Learned estimates of DFT results.

ML-r2SCAN run on HfGe–Ga2AsSb(001) interface finished: interface energy = 0.71 J/m²
ML-r2SCAN run on IrTe2 on CdSe(0001) finished: interface energy = 0.59 J/m²
ML-r2SCAN run on ZrAl3 on AlAs(110) finished: interface energy = 1.18 J/m²
ML-r2SCAN run on Co–GaN(10-10) interface finished: interface energy = 2.93 J/m²
ML-r2SCAN run on TiIr–GaP(100) interface finished: interface energy = 0.65 J/m²
ML-r2SCAN run on IrGa on InGaP2(001) finished: interface energy = 0.63 J/m²
ML-r2SCAN run on ScIn3–CdS(10-10) interface finished: interface energy = -0.50 J/m²
ML-r2SCAN run on Fe3Si–AlGaN2(0001) interface finished: interface energy = 2.45 J/m²
ML-r2SCAN run on WN on ZnSe(001) finished: interface energy = -0.66 J/m²
ML-r2SCAN run on Ti3SiC2 on InP(001) finished: interface energy = -0.96 J/m²
ML-r2SCAN run on Dy on 3C-SiC(110) finished: interface energy = 0.79 J/m²
ML-r2SCAN run on RhAs–Si(111) interface, with Zr segregation finished: interface energy = -0.24 J/m²